Estimates from a network trained on simulations for real and hypothetical materials:

(La2O3)0.481(SiO2)0.45(Al2O3)0.07 glass; ML-HSE (remark: a learned potential made the glass); estimated gap with tail states: 5.42 eV